# Learned estimates of DFT results

Calculations on the SrZrO$_{3}$/Ba$_{x}$Sr$_{1-x}$ZrO$_{3}$ (x = 0.5) interface, coherently strained to (001)-oriented SrZr$_{0.25}$Ti$_{0.75}$O$_{3}$ with an ML model of a dielectric-dependent hybrid+SOC (remark: this method failed a lab check) yield a band offset VBM(SrZrO$_{3}$) − VBM(Ba$_{0.5}$Sr$_{0.5}$ZrO$_{3}$) of -0.04 eV.